Provenance: each value below was estimated by a machine-learned model emulating the named method, and none was calculated or measured. Some random noise has been added.

The binding energy (energy released when two neutral defects form a neutral pair) for hexagonal La2O3 with an extra C atom between lattice sites sitting right next to the Mn_La substitutional defect, according to surrogate HSE06, is 3.07 eV.
In the case of a single Fe interstitial next to an interstitial Zn atom in Ge (remark: all defects neutral), the defect-defect binding energy from surrogate HSE06 is about 1.53 eV.
The surrogate r2SCAN+rVV10 prediction for the relaxed work of separation (impurity left on the energetically preferred surface) of the interface between Ga(010) and TaB(111) (CrB structure) containing N at 9.8 atoms per nm² (remark: this method has passed no lab check, and failed one on pairs that react) is 1.4 J/m2.
For the Nb(110)/Ta2C(01-11) (anti-CdI2 structure) stack with F at a coverage of 1/4 ML between the layers (remark: this method has passed no lab check, and failed one on pairs that react), surrogate r2SCAN+rVV10 gives the relaxed separation work as 2.63 J/m2.
Estimated pairing energy (isolated neutral defects minus neutral pair, positive if bound) for the Mo interstitial directly beside Bi occupying one Sn site in rutile SnO2 (surrogate HSE06): about 0.99 eV.
Within the surrogate r2SCAN approximation, the separation energy per unit area (after relaxation, impurity kept on the side that minimizes the energy) for CoAl(110) in contact with ZrSi(111) (FeB structure) across an interface containing 9.0 B atoms per square nanometre (remark: not checked against measurements) takes the value 3.3 J/m2.
The surrogate r2SCAN prediction for the segregation energy (negative when the best interface site is more stable than a site inside the semiconductor) of one Pt atom in an interstitial position at the boundary between Ge(110) and a film of Ni2Si (Co2Si type) (remark: an idealized interface) is -2.18 eV.
Within the surrogate r2SCAN approximation, the work of separation (relaxed separated slabs minus the joined interface, per unit area, with the impurity on its preferred side) for SrO-ended SrTiO3(001) (cubic perovskite structure) covered first with 1.1e15 atoms/cm² of Cl and then with Ag(111) (remark: not checked against measurements) takes the value 0.6 J/m2.
The surrogate HSE06 result for the binding energy (energy released when two neutral defects form a neutral pair) of a complex of a single Li atom replacing Si and Sn on a host lattice site at nearest-neighbour separation in silicon is about 1.44 eV.
If you need the best-site segregation energy for an extra H atom between lattice sites placed at the Pt-on-Si(001) interface (remark: an idealized interface), surrogate r2SCAN gives -1.14 eV.
The surrogate r2SCAN relaxed work of separation for a film of W(110) on Sr-ended SrVO3(001) (cubic perovskite structure) with B at 0.92 monolayer coverage at the interface (remark: not checked against measurements) is 1.4 J/m².
The short answer is that the surrogate HSE06 defect-pair binding energy (all species neutral, positive for attraction) for Br on the Ge sublattice as a nearest neighbour of Ru substituting for Ge in SiGe, ordered as zinc blende (the real alloy is random) is 2.27 eV.
Checked the surrogate r2SCAN interfacial segregation energy (energy at the preferred interface site, taking the semiconductor interior as zero) for the S interstitial at the interface between ScNiSi and Si(111) (remark: an idealized interface) and got -1.7 eV.
The pair binding energy that surrogate HSE06 assigns to vanadium on a host lattice site directly beside the Co_i defect in Ge (remark: all defects neutral) is 1.20 eV.
